glassy In64Sb10Te26 by ML-r2SCAN with HSE06's shift (remark: a learned potential made the glass; this method failed a lab check) => predicted Tauc band gap 0.3 eV
glassy Ga50As22Se28 by ML-r2SCAN with HSE06's shift (remark: a learned potential made the glass; this method failed a lab check) => predicted Tauc band gap 1.2 eV
glassy Ge7Sb29Se64 by ML-r2SCAN with HSE06's shift (remark: a learned potential made the glass; this method failed a lab check) => predicted Tauc band gap 1.5 eV
amorphous Zn39Te61 by ML-r2SCAN with HSE06's shift (remark: a learned potential made the glass; this method failed a lab check) => predicted Tauc band gap 1.2 eV
melt-quenched amorphous Ba65Si35 by ML-r2SCAN with HSE06's shift (remark: a learned potential made the glass; this method failed a lab check) => predicted Tauc band gap 1.8 eV
glassy Si0.73Mg0.27O1.053N0.451 by ML-r2SCAN with HSE06's shift (remark: a learned potential made the glass; this method failed a lab check) => predicted Tauc band gap 5.4 eV
amorphous Si60B40 oxynitride with 20% N by ML-r2SCAN with HSE06's shift (remark: a learned potential made the glass; this method failed a lab check) => predicted Tauc band gap 5.7 eV
glassy Bi20Zr15Te65 by ML-r2SCAN with HSE06's shift (remark: a learned potential made the glass; this method failed a lab check) => predicted Tauc band gap 1.0 eV
glassy La22As41Se37 by ML-r2SCAN with HSE06's shift (remark: a learned potential made the glass; this method failed a lab check) => predicted Tauc band gap 1.6 eV
glassy Ge57Sb5Se21S17 by ML-r2SCAN with HSE06's shift (remark: a learned potential made the glass; this method failed a lab check) => predicted Tauc band gap 0.6 eV
glassy 78TiO2·22ZnO by ML-r2SCAN with HSE06's shift (remark: a learned potential made the glass; this method failed a lab check) => predicted Tauc band gap 4.0 eV
amorphous Ge26S11Hf30Ga33 by ML-r2SCAN with HSE06's shift (remark: a learned potential made the glass; this method failed a lab check) => predicted Tauc band gap 2.0 eV
glassy 55.7HfO2·30.7SiO2·13.6Al2O3 by ML-r2SCAN with HSE06's shift (remark: a learned potential made the glass; this method failed a lab check) => predicted Tauc band gap 5.9 eV
glassy Ge13Te20Se67 by ML-r2SCAN with HSE06's shift (remark: a learned potential made the glass; this method failed a lab check) => predicted Tauc band gap 1.2 eV
amorphous Ti75Ga25 oxide by ML-r2SCAN with HSE06's shift (remark: a learned potential made the glass; this method failed a lab check) => predicted Tauc band gap 4.1 eV
amorphous Hf46In21As19Al14 oxide by ML-r2SCAN with HSE06's shift (remark: a learned potential made the glass; this method failed a lab check) => predicted Tauc band gap 4.4 eV
glassy Ga24Ge12Se64 by ML-r2SCAN with HSE06's shift (remark: a learned potential made the glass; this method failed a lab check) => predicted Tauc band gap 1.6 eV
glassy Hf0.86Sr0.14O0.128N1.154 by ML-r2SCAN with HSE06's shift (remark: a learned potential made the glass; this method failed a lab check) => predicted Tauc band gap 2.8 eV
amorphous Al66Sr27Hf7 oxide by ML-r2SCAN with HSE06's shift (remark: a learned potential made the glass; this method failed a lab check) => predicted Tauc band gap 5.5 eV
amorphous Nb52Zr48 oxide by ML-r2SCAN with HSE06's shift (remark: a learned potential made the glass; this method failed a lab check) => predicted Tauc band gap 4.3 eV
amorphous Ge20P12Te39Se29 by ML-r2SCAN with HSE06's shift (remark: a learned potential made the glass; this method failed a lab check) => predicted Tauc band gap 0.9 eV
glassy Sn11As23Se17S49 by ML-r2SCAN with HSE06's shift (remark: a learned potential made the glass; this method failed a lab check) => predicted Tauc band gap 1.7 eV
glassy Ti22P40Se8S30 by ML-r2SCAN with HSE06's shift (remark: a learned potential made the glass; this method failed a lab check) => predicted Tauc band gap 1.6 eV
glassy Y0.58Hf0.42O1.352N0.239 by ML-r2SCAN with HSE06's shift (remark: a learned potential made the glass; this method failed a lab check) => predicted Tauc band gap 4.0 eV